Surrogate-model predictions

4H-silicon carbide, B–Pt complex (B_C–Pt_Si) by ML-predicted HSE06 → pairing energy for B_C^-1 + Pt_Si^-1 -> (B_C-Pt_Si)^-2 (energy cost of separating the pair) -0.15 eV